Machine-learning estimates for materials that may not exist (not calculations).

When Hf3AgPd2Rh6 (space group Cm) is calculated with ML-r2SCAN meta-GGA, the unscreened plasma energy of free electrons is 3.68 eV.
We ran ML-r2SCAN meta-GGA on Sr2Au3Fe5 (space group Ibam) and found that its unscreened plasma energy of free electrons is 2.86 eV.
When Cr4Mn3Ga (space group P4/mmm) is calculated with ML-r2SCAN meta-GGA, the unscreened plasma energy of free electrons is 3.48 eV.
We ran ML-r2SCAN meta-GGA on Nb3HfTi2N6 (space group C2/m) and found that its unscreened plasma energy of free electrons is 6.53 eV.
We ran ML-r2SCAN meta-GGA on AlGe (space group Cmcm) and found that its unscreened plasma energy of free electrons is 6.74 eV.
When Os2FeGe (space group Fm-3m) is calculated with ML-r2SCAN meta-GGA, the unscreened plasma energy of free electrons is 4.94 eV.
We ran ML-r2SCAN meta-GGA on La2MgIn8 (space group P4/mmm) and found that its unscreened plasma energy of free electrons is 4.92 eV.
When NiAs4RuPt (space group P4/nmm) is calculated with ML-r2SCAN+rVV10, the unscreened plasma energy of free electrons is 3.81 eV.
We ran ML-r2SCAN meta-GGA on Ba2NiGe6 (space group P-3m1) and found that its unscreened plasma energy of free electrons is 3.53 eV.
We ran ML-r2SCAN+rVV10 on BaThS2 (space group R-3m) and found that its unscreened plasma energy of free electrons is 4.51 eV.
We ran ML-r2SCAN+rVV10 on SrHfAs2 (space group R-3m) and found that its unscreened plasma energy of free electrons is 1.88 eV.
We ran ML-r2SCAN meta-GGA on Cu12Ga3Ag (space group P4/mmm) and found that its unscreened plasma energy of free electrons is 8.01 eV.
When Ba2Mg4As3O2 (space group I4/mmm) is calculated with ML-r2SCAN+rVV10, the unscreened plasma energy of free electrons is 2.10 eV.
When NbIn4Bi3 (space group P4/nmm) is calculated with ML-r2SCAN meta-GGA, the unscreened plasma energy of free electrons is 4.21 eV.
When HfPtAl2 (space group Cmcm) is calculated with ML-r2SCAN meta-GGA, the unscreened plasma energy of free electrons is 4.03 eV.
We ran ML-r2SCAN meta-GGA on La2Hf2Al3 (space group C2/m) and found that its unscreened plasma energy of free electrons is 2.82 eV.
When TiNb2 (space group Amm2) is calculated with ML-r2SCAN meta-GGA, the unscreened plasma energy of free electrons is 5.08 eV.
We ran ML-r2SCAN meta-GGA on Al2Pd2Zn (space group C2/m) and found that its unscreened plasma energy of free electrons is 6.48 eV.
We ran ML-r2SCAN meta-GGA on Sc3NiRh (space group C2/m) and found that its unscreened plasma energy of free electrons is 3.03 eV.
We ran ML-r2SCAN meta-GGA on SrCa6Zn10Pd2Rh5 (space group P-6m2) and found that its unscreened plasma energy of free electrons is 3.55 eV.
When Sr3Y4In7Rh2 (space group P42/mcm) is calculated with ML-r2SCAN meta-GGA, the unscreened plasma energy of free electrons is 2.75 eV.
When LaRuMg (space group Pnma) is calculated with ML-r2SCAN meta-GGA, the unscreened plasma energy of free electrons is 2.92 eV.
We ran ML-r2SCAN meta-GGA on Ni5Al2 (space group C2/c) and found that its unscreened plasma energy of free electrons is 3.47 eV.
When Cu6Mg2Ge (space group C2/m) is calculated with ML-r2SCAN meta-GGA, the unscreened plasma energy of free electrons is 6.37 eV.
We ran ML-r2SCAN meta-GGA on Sc2MgNi4Sn (space group P2/c) and found that its unscreened plasma energy of free electrons is 4.14 eV.
We ran ML-r2SCAN meta-GGA on MnNi2Pt3 (space group Pmmm) and found that its unscreened plasma energy of free electrons is 5.17 eV.
We ran ML-r2SCAN meta-GGA on Nb4Pt2O (space group I4/mmm) and found that its unscreened plasma energy of free electrons is 3.54 eV.
When YPtAu (space group Pmma) is calculated with ML-r2SCAN meta-GGA, the unscreened plasma energy of free electrons is 4.22 eV.
When La6SbTe5 (space group C2/m) is calculated with ML-r2SCAN+rVV10, the unscreened plasma energy of free electrons is 4.14 eV.
We ran ML-r2SCAN meta-GGA on VMoNi2 (space group Pmc21) and found that its unscreened plasma energy of free electrons is 3.41 eV.
When BaAg5In2 (space group Immm) is calculated with ML-r2SCAN meta-GGA, the unscreened plasma energy of free electrons is 5.07 eV.
When Ca2SnAg (space group Cmcm) is calculated with ML-r2SCAN+rVV10, the unscreened plasma energy of free electrons is 2.96 eV.